* BiTiO3 [Pnma], O migration by the interstitial mechanism, charge: -2, path: the easiest: ML-r2SCAN+U on a learned potential's paths migration barrier 0.5 eV